Estimates for ideal, clean interfaces

Nb3S4 (11-20) on an ε-GaSe (0001) substrate | surrogate r²SCAN+rVV10 (remark: this method failed a lab check: work of separation) | work of separation: 0.24 J/m²
Zr5Te4 (110) on a Ni (111) substrate | surrogate r²SCAN+rVV10 | work of separation: 2.13 J/m²
Fd-3m LaPt2(111) on P63/mmc Zn(10-10) | surrogate r²SCAN+rVV10 | work of separation: 2.48 J/m²
MoP (10-11) on a Sr2Sn (001) substrate | surrogate r²SCAN+rVV10 (remark: this method failed a lab check: work of separation) | work of separation: 1.78 J/m²